Machine-learning estimates, not calculations

With estimated r2SCAN+rVV10, we obtain for Fm-3m Yb(100) on Cmc21 SrBi2Ta2O9(100) (remark: this method failed a lab check: work of separation) a work of separation (WoS) of 2.54 J/m2.
With estimated r2SCAN+rVV10, we obtain for Fd-3m ZrMo2(110) on Pm-3m PrCd(110) a work of separation (WoS) of 3.08 J/m2.
With estimated r2SCAN+rVV10, we obtain for the SrPd5 (11-21)/BeF2 (10-10) interface (remark: this method failed a lab check: work of separation) a work of separation (WoS) of 0.8 J/m2.
With estimated r2SCAN+rVV10, we obtain for the In (101)/NaLuS2 (10-14) interface (remark: this method failed a lab check: work of separation) a work of separation (WoS) of 0.49 J/m2.
Calculations on the Si2CN4 (100)/TiCoSb (110) interface with estimated r2SCAN+rVV10 yield a work of separation (WoS) of 1.62 J/m2.
With estimated r2SCAN+rVV10, we obtain for the Ta4N5 (001)/hexagonal CdS (11-20) interface (remark: this method failed a lab check: work of separation) a work of separation (WoS) of 1.21 J/m2.
With estimated r2SCAN+rVV10, we obtain for the LaMg2 (110)/Ca2PI (10-14) interface (remark: this method failed a lab check: work of separation) a work of separation (WoS) of 0.79 J/m2.
With estimated r2SCAN+rVV10, we obtain for the TaN (11-20) (P-62m)/YAlO3 (001) interface (remark: this method failed a lab check: work of separation) a work of separation (WoS) of 1.67 J/m2.
With estimated r2SCAN+rVV10, we obtain for the MgAl2Se4 (0001)/InGaO3 (0001) interface a work of separation (WoS) of 0.25 J/m2.
Calculations on the ScB12 (111)/YIr2 (111) interface with estimated r2SCAN+rVV10 yield a work of separation (WoS) of 5.6 J/m2.
With estimated r2SCAN+rVV10, we obtain for the tetragonal YSi2 (001)/AlInN2 (100) [wurtzite (11-20)] interface (remark: this method failed a lab check: work of separation) a work of separation (WoS) of 2.38 J/m2.
Calculations on Cmcm HfSi2(010) on Pnma Cr3C2(001) with estimated r2SCAN+rVV10 yield a work of separation (WoS) of 4.17 J/m2.
Calculations on the TiH2 (101)/InSe (0001) (P63/mmc) interface with estimated r2SCAN+rVV10 (remark: this method failed a lab check: work of separation) yield a work of separation (WoS) of 0.3 J/m2.
Calculations on the bcc W (100)/hexagonal C (0001) interface with estimated r2SCAN+rVV10 yield a work of separation (WoS) of 1.66 J/m2.
Calculations on the BaMgF4 (010)/Cu2SiS3 (010) interface with estimated r2SCAN+rVV10 yield a work of separation (WoS) of 0.44 J/m2.
With estimated r2SCAN+rVV10, we obtain for CuZn (110)/Ti-terminated Ti2GaC (0001) (remark: this method has passed no lab check, and failed one on pairs that react) an interfacial cleavage energy of 3.96 J/m2.